Output of a DFT surrogate (not first-principles results).

According to ML-r2SCAN+rVV10 with HSE06 band edges, the Ti<sub>2</sub>InN (10-10)/orthorhombic Ag<sub>2</sub>SiS<sub>3</sub> (100) contact (remark: this method failed a lab check) has a barrier height Φ<sub>Bn</sub> of 0.7 eV.